Estimates, from a fitted model

FeO8RbW2 [P-3m1]? ML-estimated atomic volume is 16.52 Å³.